Surrogate-model predictions

zinc-blende ZnSe, substitutional Hf on the Zn sublattice next to Te on the Se site by estimated HSE06 -> energy lowering upon pairing, Hf_Zn(0) + Te_Se(0) → Hf_Zn–Te_Se(0) 0.29 eV